* cubic YMg (110) on hexagonal perovskite Ba5Ta4O15 (0001): ML-r2SCAN+rVV10 with HSE06 band edges (remark: this method failed a lab check) φBn 0.46 eV
* CsKPdF6 [P3m1, No. 156]: ML-r²SCAN predicted bandgap energy 2.81 eV
* PbGeSiO4 [Cc, No. 9]: ML-r2SCAN+U formation enthalpy -2.11 eV atom⁻¹
* Sr3CdB10O19 [Pmn21, No. 31], (010) slab, from the bulk band edges: ML-HSE06 E_vac − E_VBM 7.56 eV
* Sr2NiIrAl4 [R-3m], (10-110) surface: ML-r²SCAN surface energy σ 1.04 J m⁻²
* Co(0001) on Ta2C(0001) (anti-CdI2 structure): ML-r2SCAN+rVV10 (remark: this method failed a lab check) work of separation 5.37 J m⁻²
* VBiO4 [C2/m, No. 12], Bi vacancy (Vac_Bi): ML-r2SCAN+rVV10 with HSE06 band edges (remark: further charges may be stable) (+1/0) donor level above the valence band 1.00 eV
* SnTa2O6 [P21/m], (010) surface: ML-r²SCAN E_vac − E_VBM 5.68 eV
* Ba2GdSbO6 double perovskite: ML-HSE06 predicted bandgap energy 5.63 eV
* Li2ZnHfO4 [Pmn21, No. 31]: ML-r2SCAN+U static relative permittivity 8.3
* β-Al0.75Ga1.25O3/β-Al1.25Ga0.75O3, pseudomorphic on β-Al0.5Ga1.5O3(010): an ML model of a dielectric-dependent hybrid with spin–orbit coupling (remark: this method failed a lab check) conduction-band edge of β-Al1.25Ga0.75O3 above that of β-Al0.75Ga1.25O3 0.53 eV
* CaAgBi [P63/mmc, No. 194], Mg dopant on a Bi site (Mg_Bi), defect formation energy minimized over growth conditions: ML-r2SCAN with HSE06 band edges (remark: further charges may be stable) formation energy (EF = Eg/2) 1.40 eV
* TaC (100)/1L WSi2N4 contact: ML-r2SCAN+rVV10 with HSE06 band edges (remark: this method failed a lab check) φBn 0.39 eV
* MoSi2O7 [P21], (001) surface: ML-r²SCAN surface energy σ 0.70 J m⁻²
* cubic Li2Te (111)/rhombohedral TlBiTe2 (10-14) heterointerface: ML-r2SCAN+rVV10 with HSE06 band edges valence-band edge of Li2Te above that of TlBiTe2 -0.58 eV
* IrTe2/1L PtSe2 contact: ML-r2SCAN+rVV10 unrelaxed interfacial cleavage energy 0.38 J m⁻²
* Ag2HfO3 [P63cm, No. 185]: ML-r²SCAN G 23.3 GPa
* a-Ga10Ge15Te75: ML-r2SCAN+D3 (remark: a learned potential made the glass) E_form -0.01 eV atom⁻¹
* Th2MnCuN [P4/mmm, No. 123]: ML-r²SCAN formation enthalpy -0.67 eV atom⁻¹
* Pt alloyed with Bi (T = 400 K): ML-r²SCAN ΔG_seg (bulk → GB) -0.76 eV
* a-Al0.51Hf0.33Si0.16O1.082N0.442: ML-r2SCAN+rVV10 (remark: a learned potential made the glass) density ρ 5.66 g/cm3
* La3ScGa2 [Ibam, No. 72], V_La migration, path: the easiest: ML-r2SCAN on a learned potential's paths E_mig 0.53 eV
* half-Heusler ThNiSn (110)/monoclinic Te2O5 (001) stack, lattice match 2: ML-r2SCAN+rVV10 (remark: this method failed a lab check) work of separation 2.67 J m⁻²
* orthorhombic YSi (111)/orthorhombic BaTiO3 (100) stack: ML-r2SCAN+rVV10 (remark: this method failed a lab check) work of separation 1.81 J m⁻²
* amorphous Ta44Si36La20 oxynitride with 37% N: ML-r²SCAN (remark: a learned potential made the glass) predicted E_gap (incl. tail states) 2.67 eV
* SrSnO3/KTa0.5Nb0.5O3, pseudomorphic on SrTiO3(001): an ML model of a dielectric-dependent hybrid with spin–orbit coupling (remark: this method failed a lab check) conduction-band edge of KTa0.5Nb0.5O3 above that of SrSnO3 -0.88 eV
* a-Si0.62Al0.38O1.551N0.172: ML-HSE06 (remark: a learned potential made the glass) predicted E_gap (incl. tail states) 5.01 eV
* Y2O3 [P-3m1], V on Y's site: ML-r2SCAN with HSE06 band edges (remark: further charges may be stable) (+1/0) donor level above the valence band 2.85 eV
* Li2MnS2 [Ibam], Mn and Li on each other's sites, charge: 0: ML-r2SCAN+rVV10 energy cost of swapping two nearby atoms 0.85 eV
* VMo2Te6 [C2/m, No. 12]: ML-r2SCAN+rVV10 G 22.0 GPa
* ZrW2 contact on AlN (0001): ML-r²SCAN interface energy E_int 1.79 J m⁻²
* In2Ga4S9 [Cmc21, No. 36]: ML-r2SCAN+rVV10 formation enthalpy -0.81 eV atom⁻¹